Machine-learning estimates, not calculations

MgCO₃ (101̄4) covered by Ca (111) by estimated r2SCAN+rVV10 (remark: this method failed a lab check: a work of adhesion's change between two substrates) -> separation work 0.59 J m⁻²
Ta(110) on TaC(110) (rock salt structure) by estimated r2SCAN+rVV10 (remark: this method has passed no lab check, and failed one on pairs that react) -> separation work 5.34 J m⁻²
cubic Pd₃Sn (110)/rutile RuO₂ (100) stack by estimated r2SCAN+rVV10 -> ideal work of separation (W_sep) 1.82 J m⁻²
RuSi (110) covered by Cu₃Au (111) by estimated r2SCAN+rVV10 (remark: this method has passed no lab check, and failed one on pairs that react) -> separation work 3.03 J m⁻²
rhombohedral Pt₂Te₃ (0001)/AlB2-type YSi₂ (101̄0) stack by estimated r2SCAN+rVV10 -> ideal work of separation (W_sep) 0.48 J m⁻²
tetragonal Mn₂Au (110)/rhombohedral Ni₃S₂ (101̄1) stack by estimated r2SCAN+rVV10 -> ideal work of separation (W_sep) 1.93 J m⁻²
Ca-terminated CaTiO₃ (010) covered by Au (111) by estimated r2SCAN+rVV10 (remark: this method failed a lab check: a work of adhesion's change between two substrates) -> separation work 0.89 J m⁻²
antifluorite Ir₂P (111)/B2 TbMg (100) stack by estimated r2SCAN+rVV10 -> ideal work of separation (W_sep) 3.93 J m⁻²